Neural-network predictions for materials that may not exist:

## In₃BiBr₆Cl₂F₄ in C2/c, No. 15, at 300 K
ML-r2SCAN meta-GGA results
κph: 0.67 W/m-K

## K₉Be₂Cr₃O₁₂F₇ in I4/mmm, No. 139
ML-r2SCAN meta-GGA results
frequency ω of the strongest infrared-active mode: 915 cm-1

## ZrCoRu₂Zn in P4/mmm, No. 123
ML-r2SCAN meta-GGA results
interband contribution to ε2 at 1.25 eV: 31.2

## Y₂Pd₃Ga₂ in C2/m, No. 12
ML-r2SCAN meta-GGA results
ħω_p,min: 2.80 eV